* orthorhombic CoMnO$_{5}$P in Pnma, orthorhombic, (0 1 0) face, from the bulk band edges: ML-HSE06 ionization energy 7.1 eV
* tetragonal Br$_{5}$Cs$_{2}$IV in I4mm, tetragonal: ML-r²SCAN+U+rVV10 hole mass 1.6 m_e